monoclinic In5SnAs3Te in No. 8, (010) surface plane / ML-r2SCAN meta-GGA / r²SCAN adsorption energy of F: -0.56 eV
rhombohedral Ca4PbO6 in No. 167, (11-20) surface plane / ML-RPBE / DFT-RPBE adsorption energy E_ads of H: -0.78 eV
rhombohedral Mo3Se3I in No. 148, (10-11) surface plane / ML-RPBE / DFT-RPBE adsorption energy E_ads of H: 0.30 eV
monoclinic Ba4RhCu in No. 10, (11-1) surface plane / ML-RPBE / DFT-RPBE adsorption energy E_ads of H: -0.45 eV
Au6AlSe2 in C2, (001) surface / an ML model of the study of adsorption in HSE06 (starting from r2SCAN+rVV10's structures) / S adsorption energy (HSE06): 0.20 eV
GeFeO3 in R-3, (01-12) surface / ML-RPBE / DFT-RPBE adsorption energy E_ads of O: 1.14 eV
trigonal InSb2O6 in No. 162, (2-1-11) surface plane / an ML model of the study of adsorption in HSE06+D4 (starting from r2SCAN's structures) / ΔE_S* (HSE06+D4): 0.03 eV
Cu3MnSe2S2 in C2, (10-1) surface / ML-RPBE / DFT-RPBE adsorption energy E_ads of H: -0.09 eV